{"compound": "BaGeV2O8", "space_group": "C2/m", "method": "ML-hybrid DFT (HSE06)", "estimated smallest same-k valence-to-conduction gap with SOC [eV]": 4.85}
{"compound": "LaBa₂AsN₄", "space_group": "I4̄2m", "method": "ML-DFT (r2SCAN)", "maximum longitudinal piezoelectric modulus e [C/m2]": 1.20}
{"compound": "BaV₄O₈", "space_group": "Pm", "method": "ML-r2SCAN+U and HSE06", "highest shear-mode piezoelectric charge coefficient [pC/N]": 14.5}
{"compound": "Ca₃Pt₆B₂", "space_group": "Im3̄m", "method": "ML-DFT (r2SCAN)", "longitudinal sound velocity vL [km s⁻¹]": 4.37}
{"compound": "OYInSn", "space_group": "Pm", "method": "ML-DFT (r2SCAN)", "Pugh's ratio B/G": 2.63}
{"compound": "K₂RbLa₃Pd₃Cl₁₈", "space_group": "P3̄1c", "method": "ML-r2SCAN shifted to the HSE06 gap + SOC", "real part of the complex refractive index at 589 nm": 1.87}
{"compound": "VRuPdGa", "space_group": "F4̄3m", "method": "ML-DFT (r2SCAN)", "electronic DOS g(EF) [per eV per atom]": 0.63}
{"compound": "La2Ni4SnSb3", "space_group": "P-4m2", "method": "ML-DFT (r2SCAN)", "ωp,min [eV]": 3.10}